Estimates, from a fitted model

compound | ML-estimated lattice constant a [Å]
Gd<sub>0.64</sub>La<sub>0.36</sub>Pd<sub>3</sub> (Pm-3m) = 4.22
Zn<sub>0.83</sub>Fe<sub>0.17</sub>S (P6<sub>3</sub>mc) = 4.27
YSePd (P-62m) = 6.8
GdAlAu2 (Fm-3m) = 6.7
Zn2SnSiSb4 (I-4) = 6.17
Au<sub>2</sub>Te<sub>9</sub>Pd<sub>14</sub> (I4/m) = 9.3
NaAgTe (P4/nmm) = 5.06
Mn32Al18Co6Pd44 (Pm-3m) = 4.20
Ce0.26Gd0.74 (R-3m) = 4.26